Estimated by a model fitted to DFT

[ML-r2SCAN+rVV10] P63/mmc PtSn(10-10) on P21/m Ta2Se3(10-1): interfacial work of separation = 0.67 J/m²
[ML-r2SCAN+rVV10] Fd-3m YIr2(111) on P42/mnm RuO2(101): interfacial work of separation = 4 J/m²
[ML-r2SCAN+rVV10] hexagonal Nb2AlC(10-10)/hexagonal Tc(10-10): interfacial work of separation = 3.29 J/m²
[ML-r2SCAN+rVV10] hexagonal Ti(0001)/rhombohedral RbLaSe2(0001) (remark: this method failed a lab check: work of separation): interfacial work of separation = 0.3 J/m²
[ML-r2SCAN+rVV10] hexagonal Nb3S4(10-10)/cubic NbC(100): interfacial work of separation = 1.76 J/m²
[ML-r2SCAN+rVV10] TiSi2(010) (Cmcm)/orthorhombic Pd7Se4(010): interfacial work of separation = 3.27 J/m²
[ML-r2SCAN+rVV10] trigonal Ge2Sb2Te5(0001)/trigonal Ge2As2Te5(0001): interfacial work of separation = 0.34 J/m²
[ML-r2SCAN+rVV10] Fm-3m Pb(100) on Pnma NiSi(001): interfacial work of separation = 1.57 J/m²
[ML-r2SCAN+rVV10] tetragonal Ba2HfS4(001)/tetragonal Bi2O2Se(112): interfacial work of separation = 0.55 J/m²
[ML-r2SCAN+rVV10] P63/mcm Hf5Ge3(10-10) on P-3m1 Ti2O(0001): interfacial work of separation = 4.14 J/m²
[ML-r2SCAN+rVV10] face-centered cubic Al(110)/cubic Li2AgSb(110) (remark: this method failed a lab check: work of separation): interfacial work of separation = 1.22 J/m²
[ML-r2SCAN+rVV10] rhombohedral KPrS2(0001)/rhombohedral Bi2Te3(0001): interfacial work of separation = 0.31 J/m²
[ML-r2SCAN+rVV10] Cd(0001)/thortveitite-type Y2Si2O7(110) stack (remark: this method failed a lab check: a work of adhesion's change between two substrates): interfacial work of separation = 0.56 J/m²
[ML-r2SCAN+rVV10] Mg(0001)/tugarinovite-type WO2(100) stack (remark: this method has passed no lab check, and failed one on pairs that react): interfacial work of separation = 1.53 J/m²
[ML-r2SCAN+rVV10] Al(001) on YSi(010) (CrB structure) (remark: this method has passed no lab check, and failed one on pairs that react): interfacial work of separation = 1.81 J/m²
[ML-r2SCAN+rVV10] TaN(10-10) (P-6m2)/orthorhombic MoGe2(001): interfacial work of separation = 2.5 J/m²
[ML-r2SCAN+rVV10] Fm-3m Co2FeAl(100) on F-43m InP(100) (remark: this method failed a lab check: work of separation): interfacial work of separation = 3.27 J/m²
[ML-r2SCAN+rVV10] half-Heusler YPtSb(100)/B1 LuN(100): interfacial work of separation = 1.22 J/m²
[ML-r2SCAN+rVV10] cubic LuPd(100)/hexagonal Nb3Te4(10-10): interfacial work of separation = 1.98 J/m²
[ML-r2SCAN+rVV10] orthorhombic Ir3Si4(100)/cubic Fe(100): interfacial work of separation = 4.43 J/m²
[ML-r2SCAN+rVV10] P-421c Pd4Se(110) on P42/mnm TaO2(101): interfacial work of separation = 2.5 J/m²
[ML-r2SCAN+rVV10] NaCl-type PaAs(100)/A15 Nb3Au(100): interfacial work of separation = 2.85 J/m²
[ML-r2SCAN+rVV10] tetragonal TiH2(112)/rhombohedral CaCN2(01-12) (remark: this method failed a lab check: work of separation): interfacial work of separation = 1.14 J/m²
[ML-r2SCAN+rVV10] hexagonal MoP(10-11)/hexagonal Nb3S4(11-20): interfacial work of separation = 2.17 J/m²
[ML-r2SCAN+rVV10] cubic Ir(111)/tetragonal MnF2(110) (remark: this method failed a lab check: work of separation): interfacial work of separation = 0.74 J/m²
[ML-r2SCAN+rVV10] Pm-3m ThRh3(100) on I4/mcm Zr2Si(001): interfacial work of separation = 5.8 J/m²
[ML-r2SCAN+rVV10] D8m W5Si3(110)/tetragonal HfH2(101): interfacial work of separation = 3.3 J/m²
[ML-r2SCAN+rVV10] Fm-3m Rh2P(110) on Fm-3m ThGe(100): interfacial work of separation = 2.63 J/m²
[ML-r2SCAN+rVV10] tetragonal Nb5Ge3(110)/cubic SnTe(110) (remark: this method failed a lab check: work of separation): interfacial work of separation = 2.23 J/m²
[ML-r2SCAN+rVV10] trigonal SiTe2(0001)/hexagonal Zr5Al3C(10-10): interfacial work of separation = 2.25 J/m²
[ML-r2SCAN+rVV10] NaCl-type InTe(100)/B2 TmTl(111): interfacial work of separation = 1.8 J/m²
[ML-r2SCAN+rVV10] I4/mmm TiH2(101) on Fd-3m LaRu2(110): interfacial work of separation = 2.98 J/m²